Estimates from a network trained on simulations for possibly hypothetical materials (not first-principles results):

Within ML-DFT-r2SCAN, Ra3CMn4O15 (010) in Pc is found to have a specific surface energy of 0.4 J m⁻². Within ML-r2SCAN, quasi-harmonic to first order, Rh3AgB in P4/mbm is found to have an average linear CTE at 300 K (r2SCAN) of 10 ppm/K. cadmium selenide (000-1) contacted by HfGa3 was studied in ML-r2SCAN with HSE06 band edges (remark: this method failed a lab check), where its electron injection barrier equals 0.1 eV. rubidium hydride (RbH) in Fm-3m was studied in ML-r2SCAN and r2SCAN+rVV10, where its εs equals 7. The (100) surface of Zr4Si7 in P-4c2 was studied in ML-DFT-r2SCAN, where its specific surface energy equals 1.7 J m⁻². Within ML-DFT-r2SCAN, BaSc2S4 in Cmcm is found to have an ε∞ of 6.6. Tl2CuI4 in P4/mmm was studied in ML-r2SCAN+rVV10, where its hole eff. mass equals 0.9 m₀. Pd(111) on HfSiO4(100) (zircon structure) was studied in ML-r2SCAN+rVV10 with HSE06 band edges, where its electron injection barrier equals 3.3 eV. Within ML-r2SCAN+rVV10 with HSE06 band edges, F vacancy in NbSeF3 in P2/c (remark: further charges may be stable) is found to have a (0/+) charge transition level above the VBM of 0.9 eV. Within an ML model of a dielectric-dependent hybrid+SOC, the Ba0.5Pb0.5Hf0.25Sn0.75O3/BaHfxSn1−xO3 (x = 0.75) heterojunction, pseudomorphic on LaScO3(001) (remark: this method failed a lab check) is found to have a valence band lineup (Ba0.5Pb0.5Hf0.25Sn0.75O3 measured from BaHf0.75Sn0.25O3) of 0.6 eV. Within ML-r2SCAN+rVV10, Fm-3m CaO(100) on Fm-3m LaH2(111) (remark: this method failed a lab check) is found to have a W_sep of 0.8 J m⁻². Within ML-r2SCAN+rVV10 with HSE06 band edges, interstitial O in HgBe3Te4 in Pmn21 (in the growth that favours it most) (remark: further charges may be stable) is found to have a ΔHf (EF = E_VBM + Eg/2) of 2.5 eV. Within ML-r2SCAN+rVV10 with HSE06 band edges, the chromium(100)/monolayer tin monosulfide junction (remark: this method failed a lab check) is found to have an electron injection barrier of 0.8 eV. Within ML-DFT-r2SCAN, Ge0.61Al0.39O1.52N0.19 glass (remark: a learned potential made the glass) is found to have a formation energy of -2.3 eV atom⁻¹. boron arsenide (001) contacted by divanadium carbide was studied in ML-DFT-r2SCAN, where its interface energy per unit area equals 1.7 J m⁻². Ba6Er3LuBr3Cl21 in P21/c was studied in ML-r2SCAN+rVV10, where its formation energy equals -2.8 eV atom⁻¹.